an ML model of the study of a defect (r2SCAN, against HSE06's band edges) predicts that magnesium in an interstitial position in ordered Sc0.25Al0.75N in Cmmm (remark: further charges may be stable) has a defect formation energy for a midgap Fermi level, minimized over the allowed atomic chemical potentials of 4.70 eV. ML-r2SCAN with HSE06 band edges predicts that Te on Ca's site in Ca3Bi2Te4S6O12 in Pmn21 (in the growth that favours it most) (remark: further charges may be stable) has a formation energy with the Fermi level at midgap of 0.93 eV. ML-r2SCAN with HSE06 band edges gives a hafnium antisite on the lead site in Pb4Hf3O10 (lead hafnium oxide) in I4/mmm (in the growth that favours it most) (remark: further charges may be stable) a formation energy with the Fermi level at midgap of 1.07 eV. an ML model of the study of a defect (r2SCAN, against HSE06's band edges, with one trapped carrier's self-interaction removed) gives V on Ir's site in Y3IrO6 in R-3 (remark: further charges may be stable) a defect formation energy for a midgap Fermi level, minimized over the allowed atomic chemical potentials of 1.00 eV. ML-r2SCAN with HSE06 band edges gives a vacant copper site in copper germanium sulfide in C2/m (in the growth that favours it most) (remark: further charges may be stable) a formation energy with the Fermi level at midgap of 0.32 eV. an ML model of the study of a defect (r2SCAN, against HSE06's band edges) gives chlorine in an interstitial position in lanthanum gallium garnet in Ia-3d (remark: further charges may be stable) a defect formation energy for a midgap Fermi level, minimized over the allowed atomic chemical potentials of 5.16 eV. ML-r2SCAN with HSE06 band edges gives Zn vacancy in La2ZnReO6 in P21/c (in the growth that favours it most) (remark: further charges may be stable) a formation energy with the Fermi level at midgap of -0.32 eV. ML-r2SCAN with HSE06 band edges predicts that an arsenic antisite on the oxygen site in YZnAsO in R-3m (in the growth that favours it most) (remark: further charges may be stable) has a formation energy with the Fermi level at midgap of 2.59 eV. an ML model of the study of a defect (r2SCAN+rVV10, against HSE06's band edges, with one trapped carrier's self-interaction removed) predicts that phosphorus-site oxygen in RbPSeS2 in Immm (remark: further charges may be stable) has a defect formation energy for a midgap Fermi level, minimized over the allowed atomic chemical potentials of 2.11 eV. ML-r2SCAN+rVV10 with HSE06 band edges gives Nb on Te's site in AgHf2TeO8 in Cm (in the growth that favours it most) (remark: further charges may be stable) a formation energy with the Fermi level at midgap of 1.36 eV. an ML model of the study of a defect (r2SCAN+rVV10, against HSE06's band edges, with one trapped carrier's self-interaction removed) predicts that sulfur-site nitrogen in SiTeS in P2_1/c (remark: further charges may be stable) has a defect formation energy for a midgap Fermi level, minimized over the allowed atomic chemical potentials of 2.05 eV. ML-r2SCAN+rVV10 with HSE06 band edges predicts that oxygen-site phosphorus in Bi6WO12 (bismuth tungsten oxide) in R-3 (in the growth that favours it most) (remark: further charges may be stable) has a formation energy with the Fermi level at midgap of 5.03 eV. ML-r2SCAN+rVV10 with HSE06 band edges gives tungsten-site nickel in tungsten sulfoselenide in P-6m2 (in the growth that favours it most) (remark: further charges may be stable) a formation energy with the Fermi level at midgap of 2.67 eV. ML-r2SCAN+rVV10 with HSE06 band edges predicts that hydrogen in an interstitial position in hafnium disulphide in P-3m1 (in the growth that favours it most) (remark: further charges may be stable) has a formation energy with the Fermi level at midgap of 0.95 eV. ML-r2SCAN with HSE06 band edges predicts that phosphorus-site oxygen in palladium diphosphide in P4_12_12 (in the growth that favours it most) (remark: further charges may be stable) has a formation energy with the Fermi level at midgap of 1.93 eV. an ML model of the study of a defect (r2SCAN, against HSE06's band edges) gives a niobium antisite on the bismuth site in NbBi4B3O13 in P2_13 (remark: further charges may be stable) a defect formation energy for a midgap Fermi level, minimized over the allowed atomic chemical potentials of 1.22 eV.